* amorphous B₁₅Co₉Ga₇₆: ML-r²SCAN (remark: a learned potential made the glass) formation energy per atom (E_form) 0.12 eV/atom
* ZnTe(100)/HfO₂(010) [Pbca]: ML-r²SCAN+rVV10 with HSE06 band edges barrier height for holes going from ZnTe to HfO₂ 3.88 eV
* MnAl(001) on Li₂PdO₂(001): ML-r²SCAN+rVV10 (remark: this method failed a lab check) interface separation energy 2.09 J/m^2
* ScCoZn₃ (space group P2₁/m, no. 11): ML-r²SCAN bulk modulus B 95 GPa
* SrGeSe₃ (space group P2₁/c, no. 14), V_Se center: ML-r²SCAN+rVV10 with HSE06 band edges (remark: further charges may be stable) E(+/0) - E_VBM 0.41 eV
* amorphous Mg₀.₅Al₀.₂₈Sr₀.₁₅Si₀.₀₇O₁.₂₁: ML-r²SCAN (remark: a learned potential made the glass) formation energy per atom (ΔEf) -2.99 eV/atom
* AgCuInGaTe₄ (space group I-4, no. 82), Clᵢ center: an ML model of the study of a defect (r²SCAN+rVV10, against HSE06's band edges) (remark: further charges may be stable) E_form (mid-gap Fermi level, growth conditions favoring the defect) 2.06 eV
* CsMgSb (space group P4/nmm, no. 129), (001) face: ML-r²SCAN ionization potential 1.72 eV